- double perovskite Sr2CoNbO6 (Fm-3m), V_{Nb}, at the chemical potential limit most favorable to the defect: ML-r2SCAN with HSE06 band edges (remark: further charges may be stable) formation energy with the Fermi level at midgap 3.92 eV
- Pnnm RuAs2(101) on P63mc ZnO(11-20), fit 2: ML-r2SCAN+rVV10 (remark: this method failed a lab check) interfacial work of separation 1.41 J/m^2
- triclinic Ta2Nb2Bi2O13 (P-1): ML-r2SCAN+rVV10, without spin-orbit coupling, averaged at 300 K, over all directions direction-averaged hole mass 2.68 m0
- Ca2Nb2O7 (110) (Fd-3m) grown on C (111) (Fd-3m): ML-r2SCAN+rVV10 with HSE06 band edges hole barrier from Ca2Nb2O7 into C 0.37 eV
- Ga0.125In0.875P/In0.0625Al0.9375As0.6875P0.3125 heterojunction on a (001) GaAs substrate: ML-HSE06 + SOC (remark: this method failed a lab check) electron barrier from In0.875Ga0.125P into In0.0625Al0.9375As0.6875P0.3125 0.19 eV
- 1L-HfSe2/IrO2 (110): ML-r2SCAN+rVV10 Wad (unrelaxed) 0.39 J/m^2
- monoclinic MgSi3C2N2 (Cm): ML-GW (G0W0@r2SCAN) estimated E_gap 4.13 eV
- Bi73Sb16Ge8N3 glass: ML-r2SCAN+rVV10 (remark: a learned potential made the glass) mass density 7.38 g/cm3
- Ag2SbF8 (C2/m): ML-HSE06 estimated E_gap 0.03 eV
- NiAl (110) on LiCl (110): ML-r2SCAN+rVV10 with HSE06 band edges barrier height ΦBn 4.11 eV
- triclinic Ba3Sr2Mg10As10 (P-1), Pm_{Ba}: ML-r2SCAN with HSE06 band edges (remark: further charges may be stable; 4f levels left out) charge-state transition level (+/0) referenced to the VBM 1.57 eV
- NiW on amorphous ZrO2: ML-r2SCAN (remark: a learned potential made the glass; this method failed a lab check) effective gate work function φm,eff 4.20 eV
- Ca2CuAlO5 (Ima2): ML-r2SCAN estimated E_gap 0.28 eV
- amorphous La84Al16 oxynitride with 10% N: ML-r2SCAN (remark: a learned potential made the glass) static relative permittivity 25.3
- SrCaBN2Cl (Pnma), (103) surface: ML-r2SCAN E_vac − E_VBM 3.96 eV
- amorphous Si73Al16Hf11 oxide: ML-r2SCAN+rVV10 (remark: a learned potential made the glass) mass density 2.96 g/cm3